Er3Cu4Ge4 (Immm); ML-r2SCAN; elastic tensor component C12 74 GPa
Mn15Ni16Ru (Fm-3m); ML-r2SCAN; elastic tensor component C12 128 GPa